A fitted model's guesses for known or invented materials

The (110) facet of Ba$_{2}$TiO$_{4}$ (I4/mmm) (from the bulk band edges) was studied in ML-r2SCAN, where its E$_{vac}$ − E$_{VBM}$ equals 5.40 eV.

The (011) surface of BaLaAgSe2Te (Cmcm) (from the bulk band edges) was studied in ML-r2SCAN+rVV10, where its E$_{vac}$ − E$_{VBM}$ equals 5.50 eV.

Within ML-HSE06, the (10-14) facet of InGaF$_{6}$ (R-3) (from the bulk band edges) is found to have an E$_{vac}$ − E$_{VBM}$ of 12.06 eV.

The (111) facet of AuAl$_{5}$S$_{8}$ (F-43m) (from the bulk band edges) was studied in ML-r2SCAN, where its E$_{vac}$ − E$_{VBM}$ equals 5.67 eV.